{"compound": "K4 S4 Zr1", "space_group": "P-1", "method": "ML-r2SCAN+rVV10 and PBEsol+U", "strongest infrared line's intensity [km/mol]": 464}
{"compound": "P4MnSe7", "space_group": "C2/m", "method": "ML-r2SCAN+rVV10 and PBEsol+U", "strongest infrared line's intensity [km/mol]": 1897}
{"compound": "Sr7CaGd4Cl28", "space_group": "Pc", "method": "ML-r2SCAN+rVV10 and HSE06", "strongest infrared line's intensity [km/mol]": 709}
{"compound": "F5 Ir1 Na1", "space_group": "C2/c", "method": "ML-r2SCAN and HSE06", "strongest infrared line's intensity [km/mol]": 482}
{"compound": "Ca1 O6 Pd3 Zr1", "space_group": "R-3c", "method": "ML-PBEsol+U", "strongest infrared line's intensity [km/mol]": 2575}
{"compound": "Bi3 Ca14 Li9 O6 Ru2", "space_group": "P2/c", "method": "ML-r2SCAN", "strongest infrared line's intensity [km/mol]": 2053}
{"compound": "Mg1 Se7 Te1 Th1 Zn5", "space_group": "P-1", "method": "ML-r2SCAN", "strongest infrared line's intensity [km/mol]": 510}
{"compound": "O8 S2 Ti1", "space_group": "C2/m", "method": "ML-r2SCAN+rVV10 and HSE06", "strongest infrared line's intensity [km/mol]": 3751}
{"compound": "Mo2 O4 Se2 W1", "space_group": "P3m1", "method": "ML-r2SCAN+rVV10 and r2SCAN", "strongest infrared line's intensity [km/mol]": 1600}
{"compound": "H3 Rb1 Si1", "space_group": "Pnma", "method": "ML-r2SCAN", "strongest infrared line's intensity [km/mol]": 1009}
{"compound": "Ba2 La3 O14 Sb3", "space_group": "R-3m", "method": "ML-r2SCAN", "strongest infrared line's intensity [km/mol]": 4313}
{"compound": "Ga1 O3 Rh1", "space_group": "P-31m", "method": "ML-r2SCAN", "strongest infrared line's intensity [km/mol]": 1192}